Within ML-DFT (r2SCAN), Ir2 O6 Pt1 Sc1 (P2_1/c, no. 14) is found to have a predicted band gap with SOC of 0.0 eV.
Cl4 K2 O2 Th1 (C2/m, no. 12) was studied in ML-r2SCAN+rVV10, where its predicted band gap with SOC equals 4.0 eV.
Within ML-hybrid DFT (HSE06), La2O2(TeO3) (Cmce) is found to have a predicted band gap with SOC of 4.3 eV.
Within ML-DFT (r2SCAN), SrIrAu6 (C2/m) is found to have a predicted band gap with SOC of 0.0 eV.
La4 O4 Se1 Te1 (P-6, no. 174) was studied in ML-hybrid DFT (HSE06), where its predicted band gap with SOC equals 2.3 eV.
Al3 As4 Tl1 (P-43m, no. 215) was studied in ML-r2SCANh, where its predicted band gap with SOC equals 1.7 eV.
Within ML-DFT (r2SCAN), Ag1 Be1 N1 (C2/m, no. 12) is found to have a predicted band gap with SOC of 0.4 eV.
Within ML-DFT (r2SCAN), Al1 Fe15 Pd1 W3 (P4/nmm, no. 129) is found to have a predicted band gap with SOC of 0.0 eV.